{"formula": "Cd (0001) [P6₃/mmc]/RbErO₂ (101̄4) [R3̄m] interface", "xc": "ML-r2SCAN+rVV10 with HSE06 band edges", "remark": "this method failed a lab check; 4f levels left out", "Schottky barrier Φn [eV]": 2.4}
{"formula": "NiP₄O₁₂", "sg": "C2/c", "xc": "ML-DFT-r2SCAN", "estimated band gap [eV]": 0.8}
{"formula": "CaNiAl2", "sg": "Cmcm", "xc": "ML-DFT-r2SCAN", "shear modulus G [GPa]": 45}
{"formula": "CrW₂Ti", "sg": "F4̄3m", "xc": "ML-DFT-r2SCAN", "heat of formation [eV per atom]": 0.1}